Surrogate-model predictions

surrogate r2SCAN+rVV10 run on F-43m BeTe(100) on Cc Cu2SnS3(010) finished: work of separation W_sep = 1.04 J m-2
surrogate r2SCAN+rVV10 run on Al(100)/NbB(111) stack finished: work of separation W_sep = 3.63 J m-2
surrogate r2SCAN+rVV10 run on Cu₃Au(110)/LaRu₂(110) stack finished: work of separation W_sep = 3.53 J m-2
surrogate r2SCAN+rVV10 run on Pb(001) in contact with PdCoO₂(01−12) (delafossite type) (remark: this method has passed no lab check, and failed one on pairs that react) finished: work of separation W_sep = 1.23 J m-2
surrogate r2SCAN+rVV10 run on fcc Co(100)/TiW(110) [bcc (110)] stack finished: work of separation W_sep = 5.67 J m-2
surrogate r2SCAN+rVV10 run on Pnma ZrGe(001) on Pm-3m VTc(110) finished: work of separation W_sep = 3.51 J m-2
surrogate r2SCAN+rVV10 run on Y(0001) on WO3(010) (monoclinic tungsten trioxide structure) (remark: this method failed a lab check: a work of adhesion's change between two substrates) finished: work of separation W_sep = 3.84 J m-2
surrogate r2SCAN+rVV10 run on Ba₃SnO(100)/CaO₂(001) stack (remark: this method failed a lab check: work of separation) finished: work of separation W_sep = 2.61 J m-2